Values estimated by a neural network for possibly hypothetical materials.

tetragonal HfH2 (101) contact on orthorhombic SrSnO3 (010)
functional: ML-r²SCAN+rVV10 with HSE06 band edges
remark: this method failed a lab check
hole barrier: 3.56 eV

Ca2Ni4SnSb3 (P-4m2)
functional: ML-r²SCAN
interband ε2 (0.5 eV): 54